Properties predicted by machine learning for real and hypothetical materials (not calculations)

compound & symmetry & method & remark & result \\
\hline
LaAl(AsO$_{3}$)$_{2}$ & R$\bar{3}$ & ML-r²SCAN & - & m$_{dh}$* 6.1 m0 \\
ScRu$_{2}$Ga$_{2}$ & I4/mmm & ML-r²SCAN & - & rms Fermi velocity ⟨v_F²⟩^(1/2) 4.91 ×10⁵ m/s \\
InP$_{0.5625}$As$_{0.4375}$/MgTe$_{0.125}$Se$_{0.875}$ heterostructure on GaSb(001) & - & ML-HSE06 with spin–orbit coupling & - & estimated energy gap of MgSe$_{0.875}$Te$_{0.125}$ 2.94 eV \\
BaSr$_{7}$Ca$_{8}$Zn$_{7}$ & P2/m & ML-r²SCAN & - & formation enthalpy with spin-orbit coupling -0.12 eV atom⁻¹ \\
Pd$_{5}$CaP & P4/mmm & ML-r²SCAN & probably metallic, and in good metals electrons carry most of the heat & κ$_{min}$ 0.829 W/(m K) \\
Tl$_{2}$WO$_{2}$S$_{2}$ & P2$_{1}$/c & ML-r2SCAN+rVV10 & - & longitudinal elastic wave velocity (v$_{l}$) 2.16 km/s \\
Cs$_{2}$Li$_{4}$Ti$_{4}$Tl$_{4}$O$_{17}$ & Cm & ML-r²SCAN & - & density ρ 6.18 g/cm³ \\
Ag$_{6}$Se$_{7}$ & P2$_{1}$/m & ML-r2SCAN+rVV10 & probably metallic, and in good metals electrons carry most of the heat & κ$_{min}$ 0.384 W/(m K) \\
Ca$_{2}$SrBr$_{6}$ & R$\bar{3}$m & ML-r2SCAN+rVV10 & - & estimated lowest direct bandgap including spin-orbit interaction 4.86 eV \\
Sc5Pt4Al & P4/mmm & ML-r²SCAN & - & ε$_{2}$ at 3 eV excluding the intraband (Drude) term 5.37 \\
B18H10RuN6Pd & Pnnm & ML-r2SCAN+rVV10 shifted to the HSE06 gap & - & refractive index at 589 nm 2.20 \\
Co3Ni5Ge2Ir5Rh5 & P1 & ML-r²SCAN & - & ε$_{2}$ at 2 eV excluding the intraband (Drude) term 33.1 \\